Within ML-r2SCAN+rVV10, ScInAg₂SeO₃ (C2, no. 5) (300 K) is found to have an isotopically pure κph of 2.15 W m⁻¹ K⁻¹.
amorphous Si71La29 oxynitride with 5% N was studied in ML-r2SCAN+rVV10 (remark: a learned potential made the glass), where its formation energy per atom equals -3.11 eV/atom.